amorphous silicon-tellurium-selenium (24 at.% Si, 32 at.% Te and 44 at.% Se) by ML-r2SCAN with HSE06's shift (remark: a learned potential made the glass; this method failed a lab check) → estimated Tauc bandgap Eg 1.29 eV
amorphous silver-germanium-tellurium-sulfur (16 at.% Ag, 17 at.% Ge, 19 at.% Te and 48 at.% S) by ML-r2SCAN+rVV10 (remark: a learned potential made the glass) → Young's modulus 26.6 GPa
Ag2 Al2 Mg3 Zn17 [R-3m, No. 166] by ML-DFT (r2SCAN) → Drude plasma frequency 5.21 eV
HfVCu2 [P4/mmm] by ML-DFT (r2SCAN) → estimated electronic band gap 0.00 eV